crystal	symmetry	case	theory	remark	result
zirconium tritelluride/silicon(001), with Ga segregated at the interface	-	-	ML-r2SCAN meta-GGA	-	specific interface energy γi 0.64 J/m^2
Al2CdPb	Fm-3m, #225	Cd–Pb antisite pair, charge: 0	ML-r2SCAN meta-GGA	-	close anti-site pair energy -0.04 eV
amorphous Si80Al12P8 oxide	-	-	ML-r2SCAN+rVV10	a learned potential made the glass	E 68 GPa
V3Ni2Mn4	I41/amd, #141	-	ML-r2SCAN, quasi-harmonic to first order	-	average linear CTE at 300 K (r2SCAN) 12.2 ppm/K
ordered CdSn0.5Ge0.5As2	I-4, #82	-	ML-r2SCAN+rVV10, quasi-harmonic to first order	-	average linear CTE at 300 K (r2SCAN) 5.5 ppm/K
thallium bromide (110) with an yttrium orthoaluminate (110) overlayer	-	-	ML-r2SCAN+rVV10 with HSE06 band edges	-	Ev(YAlO3) - Ev(TlBr) -1.77 eV
CeBi6O12	P-1	-	ML-PBEsol+U	without LO-TO splitting	maximum zone-center phonon frequency (no LO-TO splitting) 639 1/cm
Rh solute in Ni at 600 K	-	-	ML-r2SCAN meta-GGA	-	segregation free energy at grain boundaries (ΔF_seg) -0.25 eV
Al0.75Ga0.25As0.6875Sb0.3125/In0.4375Al0.5625As0.625P0.375 heterojunction, (001) orientation, at the in-plane lattice constant of GaSb	-	-	ML-HSE06 with spin–orbit coupling	this method failed a lab check	Ec(In0.4375Al0.5625As0.625P0.375) - Ec(Al0.75Ga0.25As0.6875Sb0.3125) -0.12 eV
ordered Sn0.5Ge1.5MoO6	Pca21, #29	-	ML-HSE06 hybrid DFT	-	estimated bandgap energy 1.79 eV
Mg2ZnAs2	I41/acd, #142	magnesium interstitial (Mg_{i})	ML-r2SCAN+rVV10 with HSE06 band edges	further charges may be stable	(1+/0) donor level above the valence band 1.33 eV
Ca2Tm2GeS7	Imm2, #44	-	ML-r2SCANh	-	electronic part of the relative permittivity (εel) 5.36
amorphous Ta53Sb41Sc6 oxide	-	-	ML-r2SCAN meta-GGA	a learned potential made the glass	energy of formation per atom -2.47 eV atom⁻¹
Na2Ge2S5	Cmcm, #63	(041) facet, from the bulk band edges	ML-r2SCAN meta-GGA	-	ionization energy 5.96 eV
Pd6NiCu5	Immm, #71	-	ML-r2SCAN meta-GGA	-	plasma frequency 4.46 eV
a-Si0.84Sn0.16O0.94N0.71	-	-	ML-r2SCAN with HSE06's shift	a learned potential made the glass; this method failed a lab check	estimated E_Tauc 3.94 eV
GaAsON2	C2/m, #12	-	ML-HSE06 hybrid DFT	-	estimated bandgap energy 2.76 eV
lithium(100)/Ga2AsP(001) [zincblende (100)]	-	-	ML-r2SCAN+rVV10	this method failed a lab check	work of separation 1.93 J/m^2
V5InCuO8F14	C2	(001) surface, from the bulk band edges	ML-r2SCAN+U	-	ionization energy 8.78 eV
ordered Ta0.5Nb0.5CdO3	R3, #146	-	ML-HSE06 hybrid DFT	-	electronic part of the relative permittivity (εel) 6.00
SrSnSiO6	P-31c, #163	-	ML-r2SCAN and HSE06	-	static dielectric constant κ 9.4
trimolybdenum silicide/InAlAs2(001)	-	-	ML-r2SCAN meta-GGA	-	specific interface energy γi 1.49 J/m^2
a-Al0.79Zr0.21O0.66N0.63	-	-	ML-r2SCAN with HSE06's shift	a learned potential made the glass; this method failed a lab check	estimated E_Tauc 3.81 eV
Ba2La3Sb3O14	R-3m, #166	-	ML-r2SCAN meta-GGA	without LO-TO splitting	maximum zone-center phonon frequency (no LO-TO splitting) 736 1/cm
MnNiPdAl	F-43m, #216	-	ML-r2SCAN meta-GGA	-	plasma frequency 7.02 eV
HfMn gate electrode on a-HfSiO4	-	-	ML-r2SCAN meta-GGA	a learned potential made the glass; this method failed a lab check	effective work function 3.92 eV
Hg0.5625Cd0.4375Se/Zn0.4375Cd0.5625Se0.1875Te0.8125 heterojunction, (001) orientation, at the in-plane lattice constant of InP	-	-	ML-HSE06 with spin–orbit coupling	this method failed a lab check	Ev(Hg0.5625Cd0.4375Se) - Ev(Zn0.4375Cd0.5625Se0.1875Te0.8125) -0.46 eV
a-ZrO2–GeO2 (87 mol% ZrO2, 13 mol% GeO2)	-	-	ML-r2SCAN+rVV10	a learned potential made the glass	E 132 GPa
amorphous Si48N41H11 at 2.431 g/cm³	-	-	ML-r2SCAN+rVV10	a learned potential made the glass	ΔE_form -0.67 eV atom⁻¹
Rb2ZnCl4	Pnma, #62	-	ML-r2SCAN and r2SCAN+rVV10	-	static dielectric constant κ 6.51
LaPd3(100)/Nb2Se(001)	-	-	ML-r2SCAN+rVV10	this method failed a lab check	work of separation 2.10 J/m^2
LiCuGa2S4	I-4, #82	-	ML-r2SCAN meta-GGA	-	ion-clamped dielectric constant (r²SCAN) 5.92